Estimated by a model fitted to DFT

ZnSe, W-Cl pair (W_{Zn}–Cl_{Se}) / ML-DFT-HSE06 / pairing energy (Cl_{Se}^{•} + W_{Zn}^{•} → (Cl_{Se}–W_{Zn})^{••}, energy cost of separating the pair) -0.14 eV
4H-SiC, Sc-Be pair (Sc_{C}–Be_{Si}) / ML-estimated DFT-HSE06 / pairing energy (Be_{Si}′ + Sc_{C}^{•} → (Be_{Si}–Sc_{C})^{×}, energy cost of separating the pair) 3.21 eV
wurtzite ZnO (P63mc), Be on Zn's site next to F on O's site / estimated DFT-HSE06 / pairing energy (neutral pair from neutral constituents, energy cost of separating the pair) 0.21 eV
wurtzite GaN (P63mc), Ba on Ga's site next to a vacancy of N / surrogate DFT-HSE06 / pairing energy (neutral pair from neutral constituents, energy cost of separating the pair) 4.22 eV
GaP, Zr-Be pair (Zr_{Ga}–Be_{Ga}) / estimated DFT-HSE06 / pairing energy (EF at midgap, energy cost of separating the pair) 0.44 eV
α-quartz GeO2 (P3121), C on Ge's site next to Y on Ge's site / ML-predicted DFT-HSE06 / pairing energy (C_{Ge}^{•} + Y_{Ge}^{•} → (C_{Ge}–Y_{Ge})^{••}, energy cost of separating the pair) 1.28 eV
2H-WS2 (P63/mmc), C on S's site next to interstitial vanadium (V, which isn't a vacancy) / ML-DFT-HSE06 / pairing energy (C_{S}′ + vanadium_{i}^{×} → (C_{S}–vanadium_{i})′, energy cost of separating the pair) 2.03 eV
anatase TiO2, Ni-F pair (Ni_{i}–F_{O}) / ML-predicted DFT-HSE06 / pairing energy (neutral pair from neutral constituents, energy cost of separating the pair) 0.07 eV
InP, Cr-As pair (Cr_{i}–As_{P}) / ML-estimated DFT-HSE06 / pairing energy (EF at the CBM, energy cost of separating the pair) 0.17 eV
ferroelectric orthorhombic HfO2, H-Cr pair (H_{i}–Cr_{i}) / ML-estimated DFT-HSE06 / pairing energy (Cr_{i}′′′ + H_{i}′ → (Cr_{i}–H_{i})′′′′, energy cost of separating the pair) 0.16 eV
theta-Al2O3 (C2/m), Sn-Se pair (Sn_{Al}–Se_{O}) / ML-DFT-HSE06 / pairing energy (Se_{O}^{×} + Sn_{Al}^{•} → (Se_{O}–Sn_{Al})^{•}, energy cost of separating the pair) 0.3 eV
Si, Mn-C pair (Mn_{i}–C_{Si}) / ML-estimated DFT-HSE06 / pairing energy (neutral pair from neutral constituents, energy cost of separating the pair) 0.19 eV
bixbyite In2O3 (Ia-3), Ti-Ni pair (Ti_{In}–Ni_{In}) / estimated DFT-HSE06 / pairing energy (EF at midgap, energy cost of separating the pair) 0.42 eV
monoclinic Ga2O3, N-B pair (N_{i}–B_{Ga}) / ML-estimated DFT-HSE06 / pairing energy (neutral pair from neutral constituents, energy cost of separating the pair) 0.84 eV
HfZrO4 (Pc), As on O's site next to Zn on Zr's site, an ordered alloy / estimated DFT-HSE06 / pairing energy (As_{O}′ + Zn_{Zr}′′ → (As_{O}–Zn_{Zr})′′′, energy cost of separating the pair) 0.31 eV
zinc-blende GaAs (F-43m), interstitial Cl next to interstitial Ga / ML-estimated DFT-HSE06 / pairing energy (Cl_{i}^{•} + Ga_{i}^{•} → (Cl_{i}–Ga_{i})^{••}, energy cost of separating the pair) 0.79 eV
m-ZrO2, F-As pair (F_{O}–As_{Zr}) / ML-estimated DFT-HSE06 / pairing energy (neutral pair from neutral constituents, energy cost of separating the pair) 2.65 eV
wurtzite BeO (P63mc), P on O's site next to interstitial N / ML-estimated DFT-HSE06 / pairing energy (P_{O}^{••} + N_{i}^{••} → (P_{O}–N_{i})^{••••}, energy cost of separating the pair) 1.91 eV
diamond-cubic Ge (Fd-3m), interstitial O next to interstitial O / ML-estimated DFT-HSE06 / pairing energy (neutral pair from neutral constituents, energy cost of separating the pair) 0.6 eV
rhombohedral LaAlO3 (R-3c), Hf on Al's site next to P on Al's site / ML-DFT-HSE06 / pairing energy (Hf_{Al}^{•} + P_{Al}^{×} → (Hf_{Al}–P_{Al})^{•}, energy cost of separating the pair) 0.3 eV
zircon (ZrSiO4), P-Fe pair (P_{Si}–Fe_{Si}) / ML-predicted DFT-HSE06 / pairing energy (Fe_{Si}′ + P_{Si}^{•} → (Fe_{Si}–P_{Si})^{×}, energy cost of separating the pair) 0.39 eV
α-quartz SiO2 (P3221), Be on Si's site next to C on O's site / estimated DFT-HSE06 / pairing energy (Be_{Si}′′ + C_{O}^{×} → (Be_{Si}–C_{O})′′, energy cost of separating the pair) -0.25 eV
c-BN, Y-Fe pair (Y_{B}–Fe_{B}) / ML-estimated DFT-HSE06 / pairing energy (EF at midgap, energy cost of separating the pair) 0.31 eV
hexagonal La2O3 (P-3m1), Mn-Re pair (Mn_{i}–Re_{La}) / ML-predicted DFT-HSE06 / pairing energy (Re_{La}^{••} + Mn_{i}^{••} → (Re_{La}–Mn_{i})^{••••}, energy cost of separating the pair) 0.33 eV
2H-WSe2 (P63/mmc), B on W's site next to Sb on W's site / surrogate DFT-HSE06 / pairing energy (B_{W}′′ + Sb_{W}′ → (B_{W}–Sb_{W})′′′, energy cost of separating the pair) -0.58 eV
wurtzite AlN (P63mc), As on N's site next to Ga on Al's site / surrogate DFT-HSE06 / pairing energy (As_{N}^{•} + Ga_{Al}^{×} → (As_{N}–Ga_{Al})^{•}, energy cost of separating the pair) 0.19 eV
molybdenite (MoS2) (P63/mmc), Li-F pair (Li_{Mo}–F_{S}) / estimated DFT-HSE06 / pairing energy (F_{S}^{•} + Li_{Mo}′ → (F_{S}–Li_{Mo})^{×}, energy cost of separating the pair) 2.05 eV
beta-Si3N4, S-Lu pair (S_{N}–Lu_{Si}) / ML-estimated DFT-HSE06 / pairing energy (Lu_{Si}^{×} + S_{N}^{•} → (Lu_{Si}–S_{N})^{•}, energy cost of separating the pair) 0.66 eV